Machine-learning estimates, not calculations

When I4̄ ZnIn₂Se₄ (001) on Amm2 BaTiO₃ (100) is calculated with surrogate r2SCAN+rVV10, the work of separation is 1.1 J/m².
We ran surrogate r2SCAN+rVV10 on R3̄c GaF₃ (011̄2) on P4̄2₁m AgYTe₂ (001) and found that its work of separation is 1.1 J/m².
We ran surrogate r2SCAN+rVV10 on Ni(111) on BaO-ended BaZrO3(001) (cubic perovskite structure) (remark: this method failed a lab check: a work of adhesion's change between two substrates) and found that its work of separation is 1 J/m².
When Fd-3m LiGa(100) on P4/mmm MnPt(001) is calculated with surrogate r2SCAN+rVV10, the work of separation is 2.8 J/m².
We ran surrogate r2SCAN+rVV10 on Fm3̄m HfC (100) on P4₂/nmc HfO₂ (001) (remark: this method failed a lab check: work of separation) and found that its work of separation is 1.9 J/m².
We ran surrogate r2SCAN+rVV10 on P6₃/mmc Re (0001) on I4̄2d SiO₂ (100) (remark: this method failed a lab check: work of separation) and found that its work of separation is 2.2 J/m².
When Be(0001) on BaWO4(101) (scheelite structure) is calculated with surrogate r2SCAN+rVV10 (remark: this method failed a lab check: a work of adhesion's change between two substrates), the work of separation is 0.4 J/m².
We ran surrogate r2SCAN+rVV10 on P4/mbm Mo₃B₂ (100) on I4₁/amd YPO₄ (110) (remark: this method failed a lab check: work of separation) and found that its work of separation is 1.2 J/m².
When Pnma Ca₂Ge (001) on P3₁21 BeF₂ (101̄0) is calculated with surrogate r2SCAN+rVV10, the work of separation is 1.2 J/m².
We ran surrogate r2SCAN+rVV10 on P4/mmm FePt (001) on P2₁3 CoSi (110) and found that its work of separation is 4 J/m².
We ran surrogate r2SCAN+rVV10 on Cmcm LaRh(001) on P63mc MgTe(10-10) (remark: this method failed a lab check: work of separation) and found that its work of separation is 1.2 J/m².
We ran surrogate r2SCAN+rVV10 on Pm-3m ZrIr3(100) on Fd-3m CoAl2O4(100) (remark: this method failed a lab check: work of separation) and found that its work of separation is 3 J/m².
When R-3c PrAlO3(01-12) on F-43m GaP(110) is calculated with surrogate r2SCAN+rVV10, the work of separation is 1.1 J/m².
When P6₃/mcm Sc₅Ge₃ (101̄0) on Fm3̄m Cu (110) is calculated with surrogate r2SCAN+rVV10, the work of separation is 2.9 J/m².
When C2/m Ga₂O₃ (100) on Pm3̄m CsPbBr₃ (100) is calculated with surrogate r2SCAN+rVV10, the work of separation is 0.5 J/m².
We ran surrogate r2SCAN+rVV10 on Im-3m W(110) on Im-3m Cr(110) and found that its work of separation is 4.6 J/m².